Surrogate-model predictions

[surrogate HSE06 hybrid DFT] low quartz (silicon dioxide), N dopant on an O site neighboring a Sr dopant on a Si site: pairing energy (> 0 is attractive) for neutral defects = 2.66 eV
[ML-HSE06 hybrid DFT] silicon, substitutional Te dopant neighboring a Co interstitial: pairing energy (> 0 is attractive) for Fermi energy at the valence band edge = -0.83 eV
[ML-estimated HSE06 hybrid DFT] monoclinic hafnia, C dopant on an O site neighboring a W dopant on a Hf site: pairing energy (> 0 is attractive) for neutral defects = 3.41 eV
[ML-estimated HSE06 hybrid DFT] beta-gallium(III) oxide (space group C2/m, no. 12), Mo dopant on a Ga site neighboring interstitial Ga: pairing energy (> 0 is attractive) for Mo_Ga (q = 0) + Ga_i (q = +3) -> (Mo_Ga-Ga_i) (q = +3) = 0.61 eV
[ML-estimated HSE06 hybrid DFT] HfZrO4 (space group Pc), Mn migration by the interstitial mechanism, ordered ferroelectric, charge +2: migration barrier = 2.49 eV
[ML-predicted r2SCAN meta-GGA] zircon-type ZrSiO4 (space group I41/amd, no. 141), As_i diffusion, 1+ charge state: migration barrier = 0.66 eV
[ML-HSE06 hybrid DFT] rutile stannic oxide, Mg dopant on a Sn site neighboring a Si dopant on an O site: pairing energy (> 0 is attractive) for Mg_Sn (q = -2) + Si_O (q = +4) -> (Mg_Sn-Si_O) (q = +2) = 4.66 eV
[estimated HSE06 hybrid DFT] aluminum nitride, As dopant on a N site neighboring an Y dopant on an Al site: pairing energy (> 0 is attractive) for neutral defects = -0.19 eV
[ML-estimated HSE06 hybrid DFT] bixbyite In2O3 (space group Ia-3), Ca on In's site next to Si on In's site: pairing energy (> 0 is attractive) for neutral defects = 2.66 eV
[estimated HSE06 hybrid DFT] 4H-silicon carbide (space group P63mc, no. 186), B dopant on a Si site neighboring a N interstitial (remark: shallow levels aren't counted): Ec − ε(-/2-) = 0.31 eV
[ML-estimated HSE06 hybrid DFT] cubic carbon (space group Fd-3m, no. 227), substitutional P dopant neighboring a Na interstitial (remark: shallow levels aren't counted): ε(+/0) − Ev = 4.11 eV
[surrogate HSE06 hybrid DFT] gallium(III) nitride, Cd dopant on a Ga site neighboring a C interstitial: pairing energy (> 0 is attractive) for neutral defects = 2.44 eV
[surrogate HSE06 hybrid DFT] gallium(III) arsenide, Zr dopant on a Ga site neighboring a Cl interstitial (remark: shallow levels aren't counted): ε(2+/0) − Ev = 0.42 eV
[ML-r2SCAN meta-GGA] zinc telluride, Mn_i diffusion, neutral charge state: migration barrier = 0.54 eV
[ML-estimated HSE06 hybrid DFT] 2H-tungsten diselenide, Te dopant on a Se site neighboring a vacant Se site: pairing energy (> 0 is attractive) for Fermi energy at the valence band edge = 0.14 eV
[ML-predicted HSE06 hybrid DFT] CdTe (space group F-43m), W migration by the vacancy mechanism, zinc-blende, on Cd's site, paired with a vacancy of Cd, charge +2: migration barrier = 1.94 eV